# Learned estimates of DFT results for real and hypothetical materials

## (001) GaLa₃Si₃ surface (space group #63)
ML-r2SCAN results
work function: 3.0 eV